Learned estimates of DFT results for possibly hypothetical materials (not simulated directly)

According to ML-r2SCAN meta-GGA, Co2Se3 (P21/m) has an interband part of Im ε(ω) at a photon energy of 0.75 eV of 18.4. At the ML-r2SCAN meta-GGA level, MgZn3Al (P21/m) shows an interband part of Im ε(ω) at a photon energy of 0.75 eV of 93. At the ML-r2SCAN meta-GGA level, Ga4Ni6Sn25Ir5 (Pmm2) shows an interband part of Im ε(ω) at a photon energy of 0.75 eV of 49.2. According to ML-r2SCAN meta-GGA, Mg2Pd8Sn (Immm) has an interband part of Im ε(ω) at a photon energy of 0.75 eV of 46.1. According to ML-r2SCAN meta-GGA, PtAl2Au (Pmmn) has an interband part of Im ε(ω) at a photon energy of 0.75 eV of 28.0. At the ML-r2SCAN meta-GGA level, CuPdSnS4 (Imma) shows an interband part of Im ε(ω) at a photon energy of 0.75 eV of 7.7. According to ML-r2SCAN meta-GGA, ScZrIr (Pnma) has an interband part of Im ε(ω) at a photon energy of 0.75 eV of 31.7. At the ML-r2SCAN meta-GGA level, MgSnCoIn (F-43m) shows an interband part of Im ε(ω) at a photon energy of 0.75 eV of 33.1. According to ML-r2SCAN meta-GGA, Ba2YAl3Ag24 (I4/m) has an interband part of Im ε(ω) at a photon energy of 0.75 eV of 74. At the ML-r2SCAN+rVV10 level, BaSrGe2As2N2 (Cmcm) shows an interband part of Im ε(ω) at a photon energy of 0.75 eV of 1.07. At the ML-r2SCAN meta-GGA level, SrCu6Al6 (Immm) shows an interband part of Im ε(ω) at a photon energy of 0.75 eV of 53. According to ML-r2SCAN meta-GGA, LaAu5Si2Bi (P4/mmm) has an interband part of Im ε(ω) at a photon energy of 0.75 eV of 38.5.